| crystal | symmetry | method | predicted band gap [eV] |
|---|---|---|---|
| Ge3 K2 | Fmmm | ML-GW (G0W0@r²SCAN) | 1.2 |
| In1 Se4 Ti2 | Fd-3m | ML-HSE06 | 0.8 |
| Fe1 In2 S2 Sc1 Se4 | Cmc2_1 | ML-HSE06 | 1.6 |
| O7 P2 Sr2 | P-1 | ML-PBE0 | 7.8 |
| Ge3 S12 Sc24 Si1 | P2/m | ML-HSE06 | 0.0 |
| Au3 Gd1 O56 V20 | P-1 | ML-HSE06+D3 | 2.6 |
| Bi2 O5 Sr2 | Pnma | ML-HSE06 | 3.3 |
| Mg(NH3)4C2O4 | P-1 | ML-HSE06 | 6.3 |
| Cd4 Li1 O24 P6 | I-4 | ML-HSE06 | 0.7 |
| C2H14N2O6Ge2 | P2_1/c | ML-HSE06 | 6.3 |
| Ca2 O6 Ti3 | Amm2 | ML-HSE06 | 0.5 |
| Ag2 Pb2 Sb6 Sr3 Zn2 | Pmc2_1 | ML-HSE06 | 0.0 |